compound	space group	case	functional	remark	result
P63/mmc TaS2(0001) on F-43m InSb(110)	-	-	ML-r2SCAN+rVV10	this method failed a lab check	work of separation 0.40 J/m²
Cu2 Gd1 Ge2(103) surface	I4/mmm, #139	-	ML-BEEF-vdW, on RPBE's structures	-	adsorption energy of OH by BEEF-vdW -1.05 eV
Ni3(VO4)2	Cmce	-	ML-HSE06	-	electronic permittivity 4.62
Ba1 Ho2 O12 Sb2 Sr3	P2_1, #4	-	ML-r²SCAN	-	electronic permittivity by r2SCAN 3.79
niobium	-	dilute Si dopant	ML-r²SCAN	-	heat of solution from its element -1.10 eV
Nd3NiSnS7	P4/nbm	-	ML-r²SCAN	-	hole mass 6.5 m_e
SrWF5	C2/c	-	ML-HSE06	-	electronic permittivity 2.11
Yb2Ga5CuGe5	C2/m	-	ML-r²SCAN	-	shear modulus 37.0 GPa
Sc2TeS2	R3m	Sc vacancy, in the growth that favours it most	ML-r2SCAN+rVV10 with HSE06 band edges	further charges may be stable	formation energy with Fermi level in mid gap 1.55 eV
Ir4 Sc3 Si12	Cmce, #64	-	ML-PBEsol	-	resistivity at 300 K 75 μΩ cm
amorphous Si0.9Zr0.1O1.71N0.19/Ga2AsSb heterojunction	-	-	ML-r2SCAN with hybrid band edges	a learned potential made the glass; this method failed a lab check	electron barrier 3.74 eV
Cr2 Gd1 O4	C2/m, #12	-	ML-r²SCAN	-	energy of formation -2.75 eV per atom